All values below are estimates from a machine-learned model of what the named method would give, not calculations or measurements. Some random noise has been added.

Note on an extra Mn atom between lattice sites paired with the Ca_Ti substitutional defect at nearest-neighbour distance in TiO2 (I41/amd): pair binding energy (energy of the isolated neutral defects minus that of the neutral pair) with estimated HSE06 is 4.14 eV.
Here the neutral complex binding energy for the Co_i defect with an interstitial N atom as its nearest neighbour in θ-Al2O3 is given by estimated HSE06 as 5.07 eV.
System: the nearest-neighbour configuration of an extra Na atom on the monolayer and one Pd atom adsorbed on the sheet in monolayer WS2; functional: estimated HSE06; neutral complex binding energy: 1.7 eV.
Question: For one O atom adsorbed on the sheet and one Cr atom adsorbed on the sheet in adjacent positions in the monolayer MoTe2 lattice, what is the binding energy (drop in energy from two distant neutral defects to one neutral pair) in estimated HSE06? Answer: about 0.7 eV.
The estimated HSE06 prediction for the defect-defect binding energy of zinc-blende GaAs containing Na at a site normally held by Ga and Co substituting for Ga as nearest neighbours (remark: all defects neutral) is about 0.27 eV.
When Ti at an interstitial site immediately neighbouring the Ti interstitial in ZnTe (F-43m) is treated with estimated HSE06, the neutral binding energy (referenced to the two isolated neutral defects, positive if pairing is favoured) is 0.7 eV.
Checked the estimated HSE06 defect-defect binding energy for a pair of adjacent defects in zinc-blende GaSb comprising the N_i defect and Ni occupying one Ga site (remark: all defects neutral) and got 1.05 eV.
Note that the estimated HSE06 pair binding energy (energy of the isolated neutral defects minus that of the neutral pair) for zircon, ZrSiO4 containing a single Ta interstitial and Pt substituting for Si as nearest neighbours is 9.17 eV.
According to estimated HSE06, the pair binding strength (energy by which the neutral pair lies below its separate neutral constituents) for Ba on the Hf sublattice paired with the Ti interstitial at nearest-neighbour distance in monoclinic HfO2 equals 5.80 eV.
[estimated HSE06] The binding energy (cost of moving the two defects far apart, all species neutral) for a pair of adjacent defects in rutile TiO2 comprising the V_Ti defect and an empty O lattice site is about 5.0 eV.
As for the 1NN complex of the Mo_Ga substitutional defect with a vacancy left by a missing As atom in zinc-blende GaAs (remark: all defects neutral), the pair binding energy with estimated HSE06 comes out at 1.08 eV.
This section concerns the O monovacancy in the first coordination shell of As occupying one O site in SrTiO3, whose pair binding energy (energy of the isolated neutral defects minus that of the neutral pair) in estimated HSE06 is 3.04 eV.
Applied to a pair of adjacent defects in quartz-type GeO2 comprising an extra Co atom between lattice sites and a single Ni interstitial, estimated HSE06 gives the neutral binding energy (referenced to the two isolated neutral defects, positive if pairing is favoured) as 1.6 eV.
In this work, the pair binding energy (energy of the isolated neutral defects minus that of the neutral pair) for substitutional C on the O site adjacent to C substituting for O in ZnO at the estimated HSE06 level is 3.0 eV.
